## LiBeVO4 (I-4), Li–Be exchange defect, charge: 0
ML-r2SCAN results
E_f (close antisite pair): 1.42 eV